These calculated values have been blurred a little, so none is exact.

Question: For Sn on Ge's site next to interstitial Li in diamond-cubic Ge (Fd-3m), what is the binding energy (positive if they attract) (between neutral defects) in approximate DFT-HSE06? Answer: -0.45 eV.
The approximate DFT-HSE06 result for the binding energy (positive if they attract) (between neutral defects) of O on C's site next to O on C's site in C (Fd-3m) is 4.9 eV.
When the (Al<sub>Ga</sub> + Sn<sub>In</sub>) complex in InGaZnO<sub>4</sub> (P2/m, ordered alloy) is treated with approximate DFT-HSE06, the binding energy (positive if they attract) (between neutral defects) is about -0.53 eV.
If approximate DFT-HSE06 is used for the (Sn<sub>C</sub> + C<sub>i</sub>) complex in C (Fd-3m) (remark: Sn_C–C_i(0) may not be converged), the resulting binding energy (positive if they attract) (between neutral defects) is 1.38 eV.
In approximate DFT-HSE06, the binding energy (positive if they attract) (between neutral defects) associated with the (C<sub>Ge</sub> + V<sub>Ge</sub>) complex in Ge-I is -0.8 eV.
The predicted binding energy (positive if they attract) (between neutral defects) for the (Ge<sub>Si</sub> + Sc<sub>Si</sub>) complex in 4H-SiC, using approximate DFT-HSE06, is -0.38 eV.
Note on B on Si's site next to F on O's site in Si2N2O (Cmc21) (remark: the host may rearrange around F_O(0)): binding energy (positive if they attract) (between neutral defects) with approximate DFT-HSE06 is about 6.3 eV.
Modelling the (Al<sub>Sn</sub> + Sb<sub>Sn</sub>) complex in tetragonal rutile SnO<sub>2</sub> with approximate DFT-HSE06, one finds that the binding energy (positive if they attract) (between neutral defects) is 2.5 eV.
The approximate DFT-HSE06 prediction for the binding energy (positive if they attract) (between neutral defects) of Bi on Ge's site next to In on Ge's site in diamond-cubic Ge (Fd-3m) is 1.3 eV.
What does approximate DFT-HSE06 give for the binding energy (positive if they attract) (between neutral defects) of the (N<sub>P</sub> + S<sub>P</sub>) complex in zinc-blende GaP? 0.31 eV.
System: the (S<sub>N</sub> + H<sub>i</sub>) complex in zinc-blende BN; functional: approximate DFT-HSE06; binding energy (positive if they attract) (between neutral defects): about 4.01 eV.
The approximate DFT-HSE06 functional places the binding energy (positive if they attract) (between neutral defects) for La on Zr's site next to a vacancy of O in monoclinic ZrO2 (P21/c) at about 3.88 eV.
Approximate DFT-HSE06 | Ge on Ga's site next to a vacancy of Ga in wurtzite GaN (P63mc) | binding energy (positive if they attract) (between neutral defects) | about 2.68 eV
Approximate DFT-HSE06 binding energy (positive if they attract) (between neutral defects) for the (Sb<sub>Ge</sub> + V<sub>O</sub>) complex in rutile GeO<sub>2</sub>: 2.0 eV.
If you need the binding energy (positive if they attract) (between neutral defects) for the (Si<sub>Hf</sub> + Zr<sub>Hf</sub>) complex in monoclinic HfO<sub>2</sub>, approximate DFT-HSE06 gives about 0.19 eV.
